At the ML-DFT (r2SCAN) level, tetragonal NiMgTi2 (P4/mmm) shows a formation energy of -0.12 eV/atom.